Predictions of a model fitted to DFT for known or invented materials (not first-principles results)

According to ML-HSE06+SOC, an Al0.6875In0.3125As/InP0.3125As0.6875 heterostructure on InAs(001) (remark: this method failed a lab check) has a valence band step from the second layer to the first layer of 0.0 eV.

According to ML-HSE06+SOC, an Al0.1875In0.8125As/Cd0.3125Hg0.6875S heterostructure on InP(001) (remark: this method failed a lab check) has a valence band step from the second layer to the first layer of 0.7 eV.